crystal, method, remark, density (d) [g/cc]
a-IZO (Zn:In = 54:46), ML-r²SCAN+rVV10, a learned potential made the glass, 6.29